Machine-learning estimates, not calculations

Task: estimate the ML-estimated r²SCAN+rVV10 result for Au (100) with a Cr₂AlC (0001) overlayer.
Answer: W_sep 3.76 J/m2

Task: estimate the ML-estimated r²SCAN+rVV10 result for a film of Al (111) on MoO₃ (100) (remark: this method failed a lab check: a work of adhesion's change between two substrates).
Answer: W_sep 2.31 J/m2